Estimates, from a fitted model

For each compound: ML-estimated band-gap energy [eV]; ML-estimated enthalpy of formation ΔH_f [eV/atom]; ML-estimated coefficient of thermal conductivity [W/(m K)]; ML-estimated shear modulus [GPa]
Rb2Ga2Te5: 1.3 -0.72 0.72 9.6
RbZn4Ga5Te12: 1.6 -0.55 1.53 16.8
CaNa2SiS4: 4.2 -1.53 1.70 17.9
Rb2Sr3(As2O7)2: 4.7 -2.26 1.54 27.5
orthorhombic AgHgSeI (Pmma, no. 51): 2.0 -0.26 0.313 7.6
orthorhombic AgH2F4 (Cmce, no. 64): 2.5 -1.52 1.71 9.7
Zn0.87Mg0.13S: 3.7 -1.13 5.9 30.1
KV3.85P0.15Ag11O16: 2.1 -1.28 0.75 14.1
KAsP2: 1.7 -0.31 2.09 10.1
Sr3Ho2(PS4)4: 3.1 -1.33 1.01 18.2
RbInW3O8: 1.4 -2.07 4.11 64
Li2Cs3La3Se7: 2.7 -1.88 0.75 15.3
Zr0.96Cu0.04S2: 1.7 -1.75 6.3 25.4
Cs0.92K0.08BiO2: 2.8 -1.44 0.88 12.0
Ce(InO2)3: 2.6 -2.39 4.26 59
BaNbNO6: 3.7 -2.00 1.73 21.5
SrVSbO6: 2.7 -2.41 4.20 43.7
SrReH9: 3.7 -0.22 2.23 17.9
K1.95Li0.05PtCl4: 2.1 -1.58 1.00 8.2
Rb2PCuSe4: 1.9 -0.76 0.70 9.2
AgScI4: 2.6 -1.03 0.53 8.6
Cu3As0.7Sb0.3S4: 1.2 -0.25 2.55 30.2
cubic Ag3SbSe4 (P-43m, no. 215): 0.63 -0.15 0.51 11.1
Bi2Te2.6O0.4: 0.26 -0.26 0.89 19.6
monoclinic LiGdP4O12 (lithium gadolinium tetraphosphate) (C2/c, no. 15): 7.4 -2.80 2.93 36.8
Tl0.99K0.01NdSe2: 1.5 -1.52 0.99 21.6
K3Zr3AgSe8: 1.4 -1.43 0.74 19.0
MnNiP2O7: 4.2 -2.29 3.53 55
Ba4Te3S9Cl2: 2.4 -1.32 0.78 14.0
Na2ErCu3Te4: 1.1 -0.77 0.92 16.8
I4/mcm BaZn2N2: 1.4 -0.46 3.41 48.9
H5C6Se0.7S0.3Br: 2.0 0.06 2.52 4.72